Approximate values from a learned model for real and hypothetical materials (not simulated directly).

When P-3m1 MgI2(0001) on Pnma Ca2GeO4(010), fit 2 is calculated with ML-r2SCAN+rVV10 (remark: this method failed a lab check), the work of separation is 0.27 J/m². We ran ML-r2SCAN+rVV10 on a film of PtSi (100) (Pnma) on GeTe (110) (Fm-3m) (remark: this method failed a lab check) and found that its work of separation is 1.46 J/m². When F-43m CuI(110) on Pnma GeSe(100) is calculated with ML-r2SCAN+rVV10 (remark: this method failed a lab check), the work of separation is 0.22 J/m². When a film of CuAl2 (101) (I4/mcm) on Ba2ZrO4 (001) (I4/mmm), coincidence cell 2 is calculated with ML-r2SCAN+rVV10 (remark: this method failed a lab check), the work of separation is 1.07 J/m². We ran ML-r2SCAN+rVV10 on a film of RbI (100) (Fm-3m) on MoS2 (0001) (R3m) (remark: this method failed a lab check) and found that its work of separation is 0.23 J/m². When F-43m AlP(100) on C2/m Ga2O3(100), fit 2 is calculated with ML-r2SCAN+rVV10 (remark: this method failed a lab check), the work of separation is 1.15 J/m². When a film of Si3N4 (0001) (P6_3/m) on Ti3AlN (111) (Pm-3m) is calculated with ML-r2SCAN+rVV10 (remark: this method failed a lab check), the work of separation is 4.66 J/m². We ran ML-r2SCAN+rVV10 on a film of MgAl2O4 (100) (Fd-3m) on BiGaO3 (001) (Pcca) (remark: this method failed a lab check) and found that its work of separation is 2.66 J/m². We ran ML-r2SCAN+rVV10 on I41/amd Sn(101) on P63/m PrBr3(10-10) (remark: this method failed a lab check) and found that its work of separation is 0.22 J/m². We ran ML-r2SCAN+rVV10 on a film of CaAg (001) (Cmcm) on Cu2CdSnS4 (103) (I-42m) (remark: this method failed a lab check) and found that its work of separation is 1.97 J/m². We ran ML-r2SCAN+rVV10 on a film of BaWO4 (001) (I4_1/a) on AcBr3 (11-20) (P6_3/m) (remark: this method failed a lab check) and found that its work of separation is 0.40 J/m². When a film of HfS3 (001) (P2_1/m) on La2Si2O7 (011) (P2_1/c) is calculated with ML-r2SCAN+rVV10 (remark: this method failed a lab check), the work of separation is 0.32 J/m². We ran ML-r2SCAN+rVV10 on a film of KF (100) (Fm-3m) on SrO2 (001) (I4/mmm), coincidence cell 2 (remark: this method failed a lab check) and found that its work of separation is 0.34 J/m². We ran ML-r2SCAN+rVV10 on a film of BaTe (100) (Fm-3m) on SiO2 (100) (P4_12_12) (remark: this method failed a lab check) and found that its work of separation is 1.55 J/m². When a film of WSi2 (101) (I4/mmm) on Nb3S4 (11-20) (P6_3/m) is calculated with ML-r2SCAN+rVV10 (remark: this method failed a lab check), the work of separation is 1.43 J/m². We ran ML-r2SCAN+rVV10 on a film of ScAl3 (111) (Pm-3m) on SrF2 (111) (Fm-3m) (remark: this method failed a lab check) and found that its work of separation is 0.58 J/m².